## Ca6Rh2CoAu (R3)
ML-r²SCAN results
worst-axis resistivity scaling figure of merit ρ_0 × λ: 47.9 ×10⁻¹⁶ Ω m²

## NaIrSn2 (Cmcm)
ML-r²SCAN results
√⟨v_F²⟩: 6.44 ×10⁵ m/s